ML-r2SCAN with HSE06's shift gives amorphous Hf65Zr20Si15 oxynitride with 47% N (remark: a learned potential made the glass; this method failed a lab check) an estimated Tauc gap of 3.36 eV.

ML-r2SCAN+rVV10 gives the (211) surface of SrSc2S4 (Pnma) (from the bulk band edges) an ionization energy of 5.76 eV.

ML-r²SCAN gives CsHf2ZrC2O2 (R-3m) an estimated band gap of 0.00 eV.

ML-r2SCAN+rVV10, quasi-harmonic to first order predicts that Na₅Sc₃Bi₂O₁₀ (P1̄) has a mean linear thermal expansion at 300 K by r2SCAN of 10.8 10⁻⁶/K.

ML-r2SCAN+U predicts that Fr₂KMn₂F₇ (I4/mmm) has a formation energy of -2.99 eV/atom.

ML-r2SCAN with HSE06 band edges gives a WNi₄/β-Ga₂O₃ (100) Schottky junction (remark: this method failed a lab check) an electron barrier of 0.47 eV.

an ML model of a dielectric-dependent hybrid + spin-orbit coupling predicts that the SrHf₀.₂₅Sn₀.₇₅O₃/SrSnO₃ heterojunction, (001) orientation, at the in-plane lattice constant of K₀.₅Na₀.₅TaO₃ (remark: this method failed a lab check) has a hole barrier from the first layer into the second of 0.05 eV.

ML-r²SCAN gives ZrO₂ with a Ta₃Tl overlayer (remark: a learned potential made the glass; this method failed a lab check) an effective work function of 3.98 eV.

ML-r2SCAN with HSE06 band edges predicts that copper-site magnesium in Cu₂GaAlO₄ (P3̄m1) (remark: further charges may be stable) has a transition level above valence band (+1/0) of 2.54 eV.

ML-RPBE predicts that a (011)-oriented surface of IrBi₃ (Pnma) has an adsorption energy of S by RPBE of -0.34 eV.

an ML model of a dielectric-dependent hybrid + spin-orbit coupling predicts that the AgTa₀.₇₅Nb₀.₂₅O₃/K₀.₅Na₀.₅TaO₃ heterojunction, (001) orientation, at the in-plane lattice constant of BaSn₀.₅Ge₀.₅O₃ (remark: this method failed a lab check) has an electron barrier from the first layer into the second of 0.27 eV.

ML-r²SCAN predicts that Gd₁₀Y₆Hg₂GeO₂₈ (Pca2₁) has a static dielectric constant of 16.9.